Estimates, from a fitted model

For each compound: ML-estimated fundamental gap [eV]; ML-estimated volume per atom [Å³ per atom]
Br3Sn0.98Te0.02 = 2.8 34
Pt3S10Cl3 = 1.5 22
RbBi(TiO3)2 = 3.3 13.2
Rb1.56Ni0.7Ti7.3O16 = 2.6 12.3